A fitted model's guesses for known or invented materials (not first-principles results).

| crystal | method | remark | result |
|---|---|---|---|
| amorphous Zr0.7Dy0.3O1.59N0.18 on GaN | ML-r2SCAN with hybrid band edges | a learned potential made the glass; this method failed a lab check; 4f levels left out | conduction band offset (CBO, Zr0.7Dy0.3O1.59N0.18 relative to GaN) 1.2 eV |
| SiGe covered by MgO | ML-r2SCAN with hybrid band edges | a learned potential made the glass; this method failed a lab check | conduction band offset (CBO, MgO relative to SiGe) 1.8 eV |
| 4H-SiC covered by Mg0.6Hf0.4O1.4 | ML-r2SCAN with hybrid band edges | a learned potential made the glass; this method failed a lab check | conduction band offset (CBO, Mg0.6Hf0.4O1.4 relative to 4H-SiC) 0.5 eV |
| Ge covered by Sc2Mg2O5 | ML-r2SCAN with hybrid band edges | a learned potential made the glass; this method failed a lab check | conduction band offset (CBO, Sc2Mg2O5 relative to Ge) 2.7 eV |
| amorphous CaZrO3 on monolayer WSe2 | ML-r2SCAN with hybrid band edges | a learned potential made the glass; this method failed a lab check | conduction band offset (CBO, CaZrO3 relative to WSe2) 2.5 eV |
| GaN covered by Sr0.5B0.5O0.91La0.39 | ML-r2SCAN with hybrid band edges | a learned potential made the glass; this method failed a lab check | conduction band offset (CBO, Sr0.5B0.5O0.91La0.39 relative to GaN) 1.3 eV |
| GaN covered by Sc0.7Sn0.3O1.65 | ML-r2SCAN with hybrid band edges | a learned potential made the glass; this method failed a lab check | conduction band offset (CBO, Sc0.7Sn0.3O1.65 relative to GaN) 0.6 eV |
| amorphous Hf0.6Tm0.4O1.8 on GaN | ML-r2SCAN with hybrid band edges | a learned potential made the glass; this method failed a lab check; 4f levels left out | conduction band offset (CBO, Hf0.6Tm0.4O1.8 relative to GaN) 1.8 eV |
| Ga2AsP covered by Hf0.7Sc0.3O1.85 | ML-r2SCAN with hybrid band edges | a learned potential made the glass; this method failed a lab check | conduction band offset (CBO, Hf0.7Sc0.3O1.85 relative to Ga2AsP) 1.7 eV |
| amorphous Ge0.7Si0.3O2 on monolayer MoS2 | ML-r2SCAN with hybrid band edges | a learned potential made the glass; this method failed a lab check | conduction band offset (CBO, Ge0.7Si0.3O2 relative to MoS2) 1.4 eV |
| GaN covered by Si0.6Sr0.4O1.6 | ML-r2SCAN with hybrid band edges | a learned potential made the glass; this method failed a lab check | conduction band offset (CBO, Si0.6Sr0.4O1.6 relative to GaN) 2.9 eV |
| amorphous Ti0.6Tb0.4O1.8 on monolayer MoTe2 | ML-r2SCAN with hybrid band edges | a learned potential made the glass; this method failed a lab check; 4f levels left out | conduction band offset (CBO, Ti0.6Tb0.4O1.8 relative to MoTe2) 1.1 eV |
| Si3Ge covered by P0.8In0.2O2.3 | ML-r2SCAN with hybrid band edges | a learned potential made the glass; this method failed a lab check | conduction band offset (CBO, P0.8In0.2O2.3 relative to Si3Ge) 2.9 eV |
| 1L-WS2 covered by Sc0.7Nb0.3O1.8 | ML-r2SCAN with hybrid band edges | a learned potential made the glass; this method failed a lab check | conduction band offset (CBO, Sc0.7Nb0.3O1.8 relative to WS2) 1.2 eV |
| amorphous Ti0.9B0.1O1.19N0.51 on monolayer WS2 | ML-r2SCAN with hybrid band edges | a learned potential made the glass; this method failed a lab check | conduction band offset (CBO, Ti0.9B0.1O1.19N0.51 relative to WS2) 0.0 eV |
| amorphous Al0.9Si0.1O1.55 on 4H-SiC | ML-r2SCAN with hybrid band edges | a learned potential made the glass; this method failed a lab check | conduction band offset (CBO, Al0.9Si0.1O1.55 relative to 4H-SiC) 1.1 eV |